Estimates, from a fitted model

Columns: ML-estimated mean atomic volume [Å³]; ML-estimated formation energy [eV/atom]; ML-estimated Young's modulus E [GPa]
B2Ga3Os4 is 12.40 -0.21 285
ordered Ge2.5Sn1.5Al3TeSe9 is 27.3 -0.60 36.3
H2O7P2Rb2 is 14.58 -2.21 34.5
Ce0.9Eu0.1O1.925 is 13.49 -3.77 206
DyH2Ir2O9STl is 12.15 -1.57 89
AlH8N4Na is 9.58 -0.49 39.4
Cl3Gd3MoO6 [P63/m] is 15.14 -3.01 113
PrP2NO7 is 14.32 -2.49 64
HgW3 is 16.71 0.24 273
LiGaC is 10.77 -0.14 244
Cs2VAgSe4 is 33.6 -0.94 18.7
Fe3Ir21LiSm is 14.68 -0.11 347
MgSn2 is 25.5 -0.14 43.7
BeNd4P14 is 19.93 -0.84 103
B4Ba3La2S12 is 23.0 -1.63 50
HoPd4Sb is 17.37 -0.77 113